Machine-learning estimates, not calculations

Within ML-predicted HSE06, a complex of Se at a site normally held by N and Na substituting for Ga at nearest-neighbour separation in wurtzite GaN is found to have a binding energy (attraction positive) for Na_Ga(0) + Se_N(+1) → Na_Ga–Se_N(+1) of 0.9 eV.
The nearest-neighbour pair of substitutional Sn on the Ga site and an interstitial N atom in beta-Ga2O3 was studied in ML-HSE06, where its binding energy for all-neutral constituents equals 1.9 eV.